Estimates, from a fitted model

Specification: ML-estimated enthalpy of formation of EuO₂, -2.9 eV per atom

Specification: ML-estimated enthalpy of formation of VSnO4, -2.2 eV per atom